These calculated values have been blurred a little, so none is exact.

[approximate r2SCAN (Ansatz, on a learned potential's structure, coarse mesh)] The segregation energy per defect for the second variant of the Σ13(510) copper grain boundary with sulfur occupying interstitial position 2 is about -0.93 eV.
[approximate LDA (Quantum ESPRESSO, on a learned potential's structure)] The segregation energy per defect for Cu Σ11(113) with O_i at GB site 1 is -0.84 eV.
Next is a Σ11(113) grain boundary in Ir with B at interstitial site 1 and H at interstitial site 2, where approximate r2SCAN meta-GGA puts the segregation energy per defect at about -0.7 eV.
The short answer is that the approximate HSE06 (Ansatz, on a learned potential's structure, mesh ang: 32) segregation energy per defect for the O-doped Cu Σ17(410) grain boundary (spacious substitutional site) is -0.93 eV.
Going by approximate r2SCAN (Ansatz, on a learned potential's structure, mesh ang: 32), the segregation energy per defect for a Σ = 5 (210) iridium grain boundary with chlorine segregated to the tight substitutional site should be about -0.8 eV.
Applied to the W Σ17(530) GB (configuration 2) with B and C interstitials in positions 1 and 2 respectively, approximate r2SCAN (Ansatz, on a learned potential's structure, mesh ang: 32) gives the segregation energy per defect as about -3.8 eV.
With the approximate r2SCAN (VASP, on a learned potential's structure, cutoff ev: 450, mesh ang: 32, semicore: True) functional, the segregation energy per defect for a Σ3(112) grain boundary in Mo with S for its roomy atom, in a 2-fold cell works out to about -0.8 eV.
System: a (10-11) GB in Ru with O occupying interstitial sites 2 and 3 and substituting for Ru at the compressed site (4× supercell); functional: approximate r2SCAN meta-GGA; segregation energy per defect: -1.35 eV.
Turning to a (20-23) GB in Ru with interstitial C at site 2 and S substituting for Ru at the compressed site, the approximate r2SCAN (Ansatz, relaxing) segregation energy per defect amounts to -0.9 eV.
When a Σ7(123) grain boundary in Cu with C for its tight atom, in a 2-fold cell is treated with approximate r2SCAN (Ansatz, on a learned potential's structure, mesh ang: 32), the segregation energy per defect is -0.65 eV.
